Machine-learning estimates, not calculations

According to ML-HSE06, the O–Lu complex (O_Si–Lu_Si) in 4H-carborundum (P63mc) has a binding energy Eb for (Lu_Si–O_Si) (q = +1) formed from Lu_Si (q = 0) + O_Si (q = +1) (positive means attraction) of 1.92 eV. According to ML-predicted HSE06, the vacancy–Si complex (V_O–Si_O) in m-hafnium(IV) oxide has a binding energy Eb for (Si_O–V_O) (q = -2) formed from Si_O (q = -2) + V_O (q = 0) (positive means attraction) of 0.74 eV. According to estimated HSE06, the N–In complex (N_O–In_Zr) in monoclinic zirconium(IV) oxide has a binding energy Eb for (In_Zr–N_O) (q = +4) formed from In_Zr (q = -1) + N_O (q = +5) (positive means attraction) of 1.61 eV. According to ML-predicted HSE06, the F–Ca complex (F_O–Ca_In) in bixbyite diindium trioxide (Ia-3) has a binding energy Eb for neutral pair from neutral constituents (positive means attraction) of 2.72 eV.